Surrogate-model predictions

Compound & Case & Method & Remark & Transition level above valence band (+1/0) [eV] \\
\hline
baddeleyite-type HfO2 & (O_i + Cd_Hf) complex & ML-HSE06 & shallow levels aren't counted & 0.7 \\